Machine-learning estimates, not calculations

surrogate HSE06 predicts that the Mo_B substitutional defect immediately neighbouring Ag occupying one B site in zinc-blende BAs (remark: shallow levels aren't counted) has a +1/0 ionization level above the VBM of 0.81 eV.
ML-predicted HSE06 gives a complex of Cd substituting for Si and a Hf_Si substitution in β-Si3N4 a binding energy (positive if they attract) (Cd_Si(-1) + Hf_Si(0) → Cd_Si–Hf_Si(-1)) of 0.21 eV.
ML-estimated HSE06 predicts that the As_O-Se_N complex in sinoite (Si2N2O) has a stabilization energy of the pair in As_O(-1) + Se_N(+1) → As_O–Se_N(0) of 0.97 eV.
ML-predicted HSE06 gives the Zn_Ga-Fe_i complex in zinc-blende GaP (F-43m) (remark: shallow levels aren't counted) a +1/0 level, VBM-referenced of 0.01 eV.
ML-predicted HSE06 predicts that the Na_Zn-Si_Zn pair in sphalerite (ZnS) has a binding energy evaluated at the valence band's top of 1.04 eV.
ML-predicted hybrid DFT (HSE06) predicts that a complex of vanadium at an interstitial site and a Bi substitutional in diamond cubic Si has a binding energy of the complex (Bi_Si (q = 0) + vanadium_i (q = 0) -> (Bi_Si-vanadium_i) (q = 0), energy cost of separating the pair) of 0.55 eV.
ML-HSE06 gives the B_Mo-H_i complex in bulk 2H-MoS2 a fixed-charge binding energy (q = 0) of 1.41 eV.
ML-predicted HSE06 gives Sb on Zn's site next to interstitial Zn in wurtzite ZnO a neutral binding energy of 0.16 eV.
ML-estimated r2SCAN predicts that N migration by the interstitial mechanism in GeO2 (P3121) (α-quartz, charge -3) has a migration barrier of 1.44 eV.
surrogate HSE06 predicts that the nearest-neighbour configuration of Sc substituting for Zr and a single Zr interstitial in monoclinic ZrO2 (P21/c) has a stabilization energy of the pair in Sc_Zr(-1) + Zr_i(-1) → Sc_Zr–Zr_i(-2) of 0.17 eV.
estimated HSE06 predicts that the Si-on-Hf substitution directly beside the O-on-Hf substitution in polar orthorhombic HfO2 (remark: shallow levels aren't counted) has an energy of the -1/-2 transition above the valence band top of 3.31 eV.
ML-HSE06 predicts that the Al_Si-Se_Ge complex in zinc-blende SiGe (F-43m) (an ordered alloy) has a complex binding energy with E_F at the conduction band's bottom of 0.63 eV.